Estimated by a model fitted to DFT

Ni(111) on Ta2Si(101) (CuAl2 structure)
functional: ML-estimated r2SCAN+rVV10
remark: this method has passed no lab check, and failed one on pairs that react
work of separation (WoS): 4.44 J/m2

K3Sb(0001) deposited on LaYO3(110)
functional: ML-estimated r2SCAN+rVV10
work of interfacial separation: 0.8 J/m2

V3B2(100) deposited on monoclinic MoO2(100)
functional: ML-estimated r2SCAN+rVV10
work of interfacial separation: 2.65 J/m2

HoHg(111) deposited on CoSi2(111)
functional: ML-estimated r2SCAN+rVV10
work of interfacial separation: 2.8 J/m2

F-43m ZnS(111)A on Fm-3m Na2S(111)
functional: ML-estimated r2SCAN+rVV10
work of interfacial separation: 0.62 J/m2

Mg(0001) deposited on KLaTe2(10-14)
functional: ML-estimated r2SCAN+rVV10
remark: this method failed a lab check: work of separation
work of interfacial separation: 0.43 J/m2

Nb3B2(111) deposited on PtSb(10-10)
functional: ML-estimated r2SCAN+rVV10
work of interfacial separation: 2.69 J/m2

InBi(001) deposited on CuAu(001)
functional: ML-estimated r2SCAN+rVV10
work of interfacial separation: 1.57 J/m2

FeAs2(101) deposited on ZnAl2Te4(100)
functional: ML-estimated r2SCAN+rVV10
work of interfacial separation: 0.61 J/m2

I-42m Cu2ZnGeS4(001) on Pnma Sr3SiO(010)
functional: ML-estimated r2SCAN+rVV10
work of interfacial separation: 1.41 J/m2

Co2MnSi(110) deposited on Gd2BiO2(001)
functional: ML-estimated r2SCAN+rVV10
work of interfacial separation: 2.7 J/m2

Tl(10-11) deposited on MgPd(110)
functional: ML-estimated r2SCAN+rVV10
work of interfacial separation: 1.48 J/m2

Fm-3m VN(100) on P42/mnm GeO2(100)
functional: ML-estimated r2SCAN+rVV10
remark: this method failed a lab check: work of separation
work of interfacial separation: 1.26 J/m2

TiRu(110) deposited on NaRhO2(10-14)
functional: ML-estimated r2SCAN+rVV10
remark: this method failed a lab check: work of separation
work of interfacial separation: 3.29 J/m2

Y(0001) on B-terminated aluminium diboride-structured AlB2(0001)
functional: ML-estimated r2SCAN+rVV10
remark: this method has passed no lab check, and failed one on pairs that react
work of separation (WoS): 4.3 J/m2

ScAlO3(110) deposited on MnTiO3(0001)
functional: ML-estimated r2SCAN+rVV10
work of interfacial separation: 1.96 J/m2

F-43m CdSe(100) on R-3m KLaO2(0001)
functional: ML-estimated r2SCAN+rVV10
work of interfacial separation: 0.38 J/m2

P21/c MoO2(010) on P63/mmc LiNbO2(0001)
functional: ML-estimated r2SCAN+rVV10
remark: this method failed a lab check: work of separation
work of interfacial separation: 1.21 J/m2

SmRh(111) deposited on MoC(11-20)
functional: ML-estimated r2SCAN+rVV10
work of interfacial separation: 3.75 J/m2

DyH2(110) deposited on YPd3(110)
functional: ML-estimated r2SCAN+rVV10
work of interfacial separation: 2.56 J/m2

CaCN2(01-12) deposited on CaGeN2(001)
functional: ML-estimated r2SCAN+rVV10
work of interfacial separation: 1.06 J/m2

Ca(100) deposited on Cr3C2(001)
functional: ML-estimated r2SCAN+rVV10
work of interfacial separation: 2.08 J/m2

Pm-3m CsHgF3(100) on R-3m KPrO2(10-14)
functional: ML-estimated r2SCAN+rVV10
work of interfacial separation: 1.73 J/m2

Th3P4(110) deposited on MgSc2S4(110)
functional: ML-estimated r2SCAN+rVV10
work of interfacial separation: 1.36 J/m2